# Approximate values from a learned model

When Zr2NbC2 (I212121) is calculated with ML-r2SCAN meta-GGA, the R at λ = 450 nm is 42.7 %.